Read every value below as a machine-learned estimate of what the stated method would give, not as a calculation or measurement. Some random noise has been added.

Note that the estimated r2SCAN segregation energy (energy change on moving the dopant from inside the semiconductor to its most stable interface site) for an extra Ta atom between lattice sites located at the SiGe(001)/Hf2Si boundary (remark: an idealized interface) is about -2.4 eV.
For the YZn/Si(001) interface with a single Mg atom replacing Si (remark: an idealized interface), the segregation energy (minimum dopant energy over interface sites minus its energy within the semiconductor) expected from estimated r2SCAN is -2.9 eV.
According to estimated HSE06, the defect binding energy (pair and separate parts all uncharged, positive means bound) for one B atom in an interstitial position adjacent to Bi at a site normally held by Zn in zinc-blende ZnSe equals about 2.3 eV.
Based on estimated r2SCAN, the bulk-to-interface transfer energy (dopant energy at the best interface site minus that in the semiconductor) for amorphous SnO2 on Si(001) with a single C interstitial at the interface (remark: an idealized interface; a learned potential made the glass) is estimated at -1.2 eV.
At the estimated r2SCAN level, the relaxed adhesion energy (work per area to split the interface, minimized over which surface keeps the impurity) for Sn(100) deposited over 1/3 ML of H on α-MoB-type WB(110) (remark: not checked against measurements) is 1.0 J/m².
Within estimated r2SCAN, the relaxed separation work (lower of the values for leaving the impurity on the film or on the substrate) for the Rh(111)-on-MgF2(101) (rutile structure) interface carrying 13.8 F atoms per square nanometre (remark: not checked against measurements) comes to 0.0 J/m².
According to estimated HSE06, the trap binding energy (last interstitial only, all species neutral, positive if trapped) for a vacancy whose nearest neighbours include four P in Si after capturing the Co_i defect equals 2.9 eV.
The predicted dopant segregation energy for Au at an interstitial site sitting between the Cr (bcc) film and the SiGe(001) surface (remark: an idealized interface), using estimated r2SCAN, is about -2.46 eV.
Property: work of adhesion (energy per area to part the interface into relaxed surfaces, leaving the impurity where the energy is lower); system: W(110) on TaN-ended Ta2N(10-11) (ε-Fe2N structure) with 4.2 C atoms per square nanometre trapped beneath the film (remark: not checked against measurements); estimated r2SCAN value: about 3.1 J/m2.
Within estimated HSE06, the defect-pair binding energy (all species neutral, positive for attraction) for the nearest-neighbour pair of substitutional Te on the N site and substitutional C on the N site in GaN comes to 3.1 eV.
In this work, the relaxed separation work for Ag(111) on Mo-ended A15-type Mo3Si(001) with an amount of S equivalent to 1/3 ML between them (remark: not checked against measurements) at the estimated r2SCAN level is 0.82 J/m2.
The table lists the estimated HSE06 sequential binding energy (energy with which the preformed neutral cluster holds one further neutral interstitial) for Na at an interstitial site trapped by a vacancy whose nearest neighbours include four Zn in silicon as 2.7 eV.
The estimated r2SCAN+rVV10 functional places the film-substrate work of separation (including relaxation, with the impurity remaining on the surface where it is more stable) for the Cd(0001)/LiTaO3(11-20) (lithium niobate structure) interface with 0.82 ML of Cr (remark: this method failed a lab check: a work of adhesion's change between two substrates) at 1.2 J/m2.
Note on Mo(110) in contact with Co-ended CoSi(111) (FeSi structure) across an interface containing S impurities at 1.2e15 cm⁻² (remark: this method has passed no lab check, and failed one on pairs that react): relaxed separation work (lower of the values for leaving the impurity on the film or on the substrate) with estimated r2SCAN+rVV10 is 1.31 J/m².
